Predictions of a model fitted to DFT:

## Fe3Cu2B6W2 (space group Cmcm, no. 63)
ML-r²SCAN, quasi-harmonic to first order results
r²SCAN orientation-averaged coefficient of linear thermal expansion at room temperature: 8 ×10⁻⁶ K⁻¹

## Na3Ti2Co7O17 (space group R3, no. 146)
ML-r²SCAN, quasi-harmonic to first order results
r²SCAN orientation-averaged coefficient of linear thermal expansion at room temperature: 8 ×10⁻⁶ K⁻¹

## Mg2Rh4GaSb (space group P4/mmm, no. 123)
ML-r²SCAN, quasi-harmonic to first order results
r²SCAN orientation-averaged coefficient of linear thermal expansion at room temperature: 12 ×10⁻⁶ K⁻¹

## Zn3Co4Ni4Sn3Au2 (space group I4/mmm, no. 139)
ML-r²SCAN, quasi-harmonic to first order results
r²SCAN orientation-averaged coefficient of linear thermal expansion at room temperature: 16 ×10⁻⁶ K⁻¹

## C8H14O4 (space group P1, no. 1)
ML-r2SCAN results
direction-averaged coefficient of linear thermal expansion (CLTE) at room temperature: 24 ×10⁻⁶ K⁻¹

## Cs6Ba3TiSe3O14 (space group P1, no. 1)
ML-r2SCAN results
direction-averaged coefficient of linear thermal expansion (CLTE) at room temperature: 20 ×10⁻⁶ K⁻¹

## BiAgO2 (space group R-3m, no. 166)
ML-r²SCAN, quasi-harmonic to first order results
r²SCAN orientation-averaged coefficient of linear thermal expansion at room temperature: 6 ×10⁻⁶ K⁻¹

## ScTe (scandium monotelluride) (space group P63/mmc, no. 194)
ML-r2SCAN results
direction-averaged coefficient of linear thermal expansion (CLTE) at room temperature: 13 ×10⁻⁶ K⁻¹

## Ho3ScS6 (space group Ia-3, no. 206)
ML-r²SCAN+rVV10, quasi-harmonic to first order results
r²SCAN orientation-averaged coefficient of linear thermal expansion at room temperature: 7 ×10⁻⁶ K⁻¹

## SmU3N4 (space group Pm-3m)
ML-r²SCAN, quasi-harmonic to first order results
r²SCAN orientation-averaged coefficient of linear thermal expansion at room temperature: 7 ×10⁻⁶ K⁻¹

## Sb2S2Se (space group R-3m)
ML-r²SCAN+rVV10 results
direction-averaged coefficient of linear thermal expansion (CLTE) at room temperature: 19 ×10⁻⁶ K⁻¹

## PbZn(BO3)2 (space group P21/c, no. 14)
ML-r2SCAN results
direction-averaged coefficient of linear thermal expansion (CLTE) at room temperature: 8 ×10⁻⁶ K⁻¹

## Hf2(CN2)N2 (space group P-3m1, no. 164)
ML-r2SCAN results
direction-averaged coefficient of linear thermal expansion (CLTE) at room temperature: 7 ×10⁻⁶ K⁻¹

## Mg3CdS4 (space group Pm-3m)
ML-r2SCAN results
direction-averaged coefficient of linear thermal expansion (CLTE) at room temperature: 17 ×10⁻⁶ K⁻¹

## Na2FeP (space group F-43m, no. 216)
ML-r²SCAN+rVV10, quasi-harmonic to first order results
r²SCAN orientation-averaged coefficient of linear thermal expansion at room temperature: 29 ×10⁻⁶ K⁻¹

## Zr2Se (space group P4/ncc)
ML-r²SCAN, quasi-harmonic to first order results
r²SCAN orientation-averaged coefficient of linear thermal expansion at room temperature: 9 ×10⁻⁶ K⁻¹